ML estimates for known or invented materials (not simulated directly):

We ran ML-r²SCAN on Ag4Bi in P213 and found that its imaginary part of the dielectric function at 633 nm is 25. When Fe2PdSn in No. 63 is calculated with ML-r²SCAN, the imaginary part of the dielectric function at 633 nm is 17.